Surrogate-model predictions for real and hypothetical materials (not calculations):

Ni2Pt3 [P-1]; ML-DFT-r2SCAN; predicted bandgap 0.00 eV
CaTa2O4 [I41/a]; ML-DFT-r2SCAN; predicted bandgap 1.19 eV
Cs2PdAg2 [R-3m]; ML-DFT-r2SCAN; predicted bandgap 0.00 eV
Ba8BeMn3Ge8O4S24 [I-4]; ML-DFT-r2SCAN; predicted bandgap 2.34 eV
InGeSe [R-3m]; ML-r²SCAN+rVV10; predicted bandgap 0.38 eV
ScCoSn [Pnma]; ML-DFT-r2SCAN; predicted bandgap 0.00 eV
La6VPRh6O24 [R3m]; ML-DFT-r2SCAN; predicted bandgap 0.00 eV
Sr18H15ClN2O2S [P-1]; ML-r²SCAN+rVV10; predicted bandgap 0.00 eV